Predictions of a model fitted to DFT for known or invented materials:

AlIn3O6 (space group P21/c), (11-1) surface; ML-r2SCAN+rVV10; ionization potential (IP) 6.51 eV